Predictions of a model fitted to DFT for possibly hypothetical materials:

- AgAlCdTe3 (Cm, no. 8), Si_Al: ML-r2SCAN+rVV10 with HSE06 band edges (remark: further charges may be stable) (0/1-) thermodynamic transition level above the valence band edge 1.01 eV